# Learned estimates of DFT results for possibly hypothetical materials (not first-principles results)

ML-r²SCAN run on BaRhZn₂O₈ [P-3] finished: estimated electronic band gap = 0.05 eV
ML-r²SCAN run on ZrO(VO₄) [P4/n], (001)-oriented surface finished: VBM depth below vacuum = 8.23 eV
ML-r²SCAN+rVV10 with HSE06 band edges run on Pna21 ZnCl2(110) on P63mc ZnO(10-10) finished: valence band step from the substrate to the film = -1.06 eV
ML-r²SCAN+rVV10 run on Ba₄Te₃Se [Pmmm] (remark: without LO-TO splitting) finished: highest Γ-point phonon frequency = 127 cm⁻¹
ML-GGA-PBEsol run on Ti₆Ge₃Te [P-1], (010)-oriented surface finished: work function Φ = 4.12 eV
ML-r²SCAN+rVV10 with HSE06 band edges run on Fd-3m C(111) on P42/mnm TiO2(100) finished: valence band step from the substrate to the film = 1.30 eV
ML-r²SCAN+rVV10 run on Na₂Al₂TeS₃ [C2], neutral Va_Na, Na-rich finished: E_f = 3.24 eV
ML-r²SCAN run on LiHf₂GeO₈ [Pc] finished: conduction-band effective mass = 8.2 m0